Learned estimates of DFT results for possibly hypothetical materials (not simulated directly).

## Cu1 Ge4 Pd3 Y2 (space group P-4m2, no. 115)
ML-r²SCAN results
elastic tensor component C44: 34.7 GPa

## As5 S9 Se3 Tl9 (space group Cm, no. 8), at 300 K
ML-r2SCAN+rVV10 results
phonon thermal diffusivity Dph: 0.280 mm²/s

## Ni1 Pd2 Y2 (space group Immm, no. 71)
ML-r²SCAN results
E_coh (SOC): 4.89 eV per atom

## SrOsC4O6 (space group P21/c)
ML-r2SCAN+SOC results
bandgap (r2SCAN, SOC included): 2.67 eV

## AmV3Bi2O12 (space group P1)
ML-r²SCAN results
m*_DOS,h: 10.4 mₑ

## Te-Ge-Se glass (37 at.% Ge and 21 at.% Se, balance Te)
ML-r2SCAN+rVV10 results
remark: a learned potential made the glass
CN_avg: 2.7

## CdIrIn (space group I4mm)
ML-r²SCAN results
Im ε_inter at ħω = 2 eV: 12.8

## C5H14N2O7Se2In (space group P21, no. 4)
ML-r2SCAN+rVV10 shifted to the HSE06 gap results
predicted onset energy in excess of the band gap Eg: 0.064 eV